Estimates, from a fitted model

ML-estimated mean atomic volume [Å³]:
Na2SrNb3O9: 12.69
Bi$_{0.4}$Na$_{0.6}$Ti$_{0.4}$Zr$_{0.6}$O$_{3}$: 12.53
Sn$_{7}$Ru$_{2.95}$Co$_{0.05}$: 20.3
La$_{2}$Zn$_{5}$Ge (Cmcm): 20.8
C$_{4}$H$_{10}$MgON$_{2}$Cl: 9.76
RbSm$_{2}$TaO$_{6}$: 15.30
TeOPd (Pnma): 17.22
Sc$_{2}$P$_{3}$N$_{4}$O$_{12}$: 13.92
Rb$_{3}$FeAs$_{6}$C$_{6}$: 25.4
RhNdAs: 20.4
PbRu$_{2}$O$_{6}$: 13.22
Sr2Bi2Pb4O13: 14.90
Cs4F12Mg2Pd: 17.56
Sb$_{0.9}$Tb$_{0.1}$SI (Pnma): 30.1
YbMn3.9Mg0.1Al8: 15.48
Ba$_{3}$Er$_{6}$Zn$_{3}$PdS$_{17}$: 22.4